Surrogate-model predictions

trigonal SiTe<sub>2</sub>(01-11)/cubic MgS(100) interface by ML-predicted r²SCAN+rVV10 (remark: this method failed a lab check: work of separation) → work of separation W<sub>sep</sub> 0.33 J/m²
hexagonal Na<sub>3</sub>As(10-10)/hexagonal Al<sub>5</sub>C<sub>3</sub>N(0001) interface by ML-predicted r²SCAN+rVV10 → work of separation W<sub>sep</sub> 0.45 J/m²